Estimates, from a fitted model

Columns: ML-estimated highest phonon frequency ω_max [cm⁻¹]; ML-estimated bulk modulus [gigapascals]; ML-estimated total thermal conductivity [W/(m K)]
Bi1 Co7 O12 (C2/m): 693 200 5.7
AsCuGd: 209 80 4.76
Br1 Ca1 H2 N1 O3: 2806 27 1.51
CaSiFe0.12Mg0.88O4: 970 110 2.86
Sr1.51Gd0.49FeO4: 693 130 2.40
K2PdBr6 (potassium hexabromopalladate(IV)): 258 16 0.78
ZnH10C6N2Br4: 3202 10 1.37
C1 In2 Mo2: 620 120 21.9
Ge6I4O2: 591 20 1.20
Ag2 Co2 Hg2 O11 Te2: 712 110 1.95
C3 Cs2 F18 Si1: 1228 9 1.20
O12 Sr1 Ti4 Zn3: 775 190 2.62
Ca2 Ni1 O6 Te1 (R-3m): 748 150 3.00
Zr3TaC4: 625 250 33.2
Lu2 Ni1 O15 Sr1 V4: 952 100 2.58
Co0.15Fe0.85Cr2S4 (Fd-3m): 385 80 2.71
B2 Ce6 Hf1 Li2 O15: 1083 120 1.96
Cu1 Lu1 Sb2: 179 77 23.3
Nb2 Ni4 S9: 445 43 3.45
O5 Rb2: 1205 18 0.95
Br5 Co2 Rb1: 251 14 0.91
Bi1 Eu3 O7 (Pna21): 646 130 2.14
VO1.95S0.05: 790 170 2.77
Sb0.92Cl0.08: 185 35 4.64